Machine-learning estimates, not calculations

compound  theory  remark  result
cubic CoAl(110) on cubic MgTe$_2$(110)  ML-r2SCAN+rVV10  this method failed a lab check: work of separation  interface separation energy 1.67 J/m^2
CsCl-type TbZn(111) on orthorhombic Cu$_2$SnTe$_3$(010)  ML-r2SCAN+rVV10  -  interface separation energy 2.47 J/m^2
Fm-3m Ir2P(100) on P4/mmm MnPt(101)  ML-r2SCAN+rVV10  -  interface separation energy 4.67 J/m^2
Pnma Sr3GeO(100) on F-43m BeS(110)  ML-r2SCAN+rVV10  -  interface separation energy 0.67 J/m^2
Bi(0001) coating on ZrSi$_2$(001)  ML-r2SCAN+rVV10  this method has passed no lab check, and failed one on pairs that react  work of interfacial separation per unit area 0.79 J/m^2
TaN(11$\bar{2}$0) (P$\bar{6}$2m) on L12 NbRh$_3$(110)  ML-r2SCAN+rVV10  -  interface separation energy 3.24 J/m^2
cubic Co$_2$MnGa(111) on orthorhombic Y$_3$Ge$_4$(001)  ML-r2SCAN+rVV10  -  interface separation energy 3.37 J/m^2
cubic HoTl(110) on orthorhombic Cd$_2$GeAs$_4$(001)  ML-r2SCAN+rVV10  this method failed a lab check: work of separation  interface separation energy 1.47 J/m^2
P21/m HfTe3(001) on Fm-3m Ir(100)  ML-r2SCAN+rVV10  -  interface separation energy 1.91 J/m^2
rhombohedral CaCN$_2$(11$\bar{2}$0) on tetragonal CuAlS$_2$(101)  ML-r2SCAN+rVV10  -  interface separation energy 1.68 J/m^2
rhombohedral Pt$_2$Te$_3$(0001) on cubic Ti$_2$C(111)  ML-r2SCAN+rVV10  -  interface separation energy 2.61 J/m^2
P-3m1 CaZn2As2(0001) on P-3m1 CaZn2P2(0001)  ML-r2SCAN+rVV10  -  interface separation energy 1.46 J/m^2
tetragonal TiAlN$_2$(110) [rock salt (100)] on cubic AlAs(110)  ML-r2SCAN+rVV10  this method failed a lab check: work of separation  interface separation energy 0.77 J/m^2
tetragonal MoO$_2$(100) on perovskite YScO$_3$(110)  ML-r2SCAN+rVV10  this method failed a lab check: work of separation  interface separation energy 1.6 J/m^2
tetragonal SrHCl(001) on cubic KNiF$_3$(100)  ML-r2SCAN+rVV10  -  interface separation energy 0.59 J/m^2
AuCu3-type TmIn$_3$(111) on hcp Os(10$\bar{1}$1)  ML-r2SCAN+rVV10  -  interface separation energy 3.68 J/m^2
cubic TaN(100) on rhombohedral Ni$_3$S$_2$(10$\bar{1}$1)  ML-r2SCAN+rVV10  -  interface separation energy 1.88 J/m^2
β-Mo$_2$N(100) on α-Ga(100)  ML-r2SCAN+rVV10  -  interface separation energy 2.5 J/m^2
cubic RuAl(111) on orthorhombic V$_6$Si$_5$(011)  ML-r2SCAN+rVV10  -  interface separation energy 5.19 J/m^2
CuAu(101) coating on MgF$_2$(110)  ML-r2SCAN+rVV10  this method failed a lab check: a work of adhesion's change between two substrates  work of interfacial separation per unit area 0.56 J/m^2
orthorhombic Fe$_3$Al$_2$Si$_4$(010) on L21 Co$_2$MnAl(110)  ML-r2SCAN+rVV10  -  interface separation energy 3.43 J/m^2
tetragonal NbP(001) on tetragonal WO$_3$(001)  ML-r2SCAN+rVV10  this method failed a lab check: work of separation  interface separation energy 1.9 J/m^2
NiAl(110) coating on W$_2$C(111)  ML-r2SCAN+rVV10  this method has passed no lab check, and failed one on pairs that react  work of interfacial separation per unit area 3.09 J/m^2
pyrochlore Bi$_2$Ru$_2$O$_7$(111) on cubic Na$_2$Se(111)  ML-r2SCAN+rVV10  this method failed a lab check: work of separation  interface separation energy 0.67 J/m^2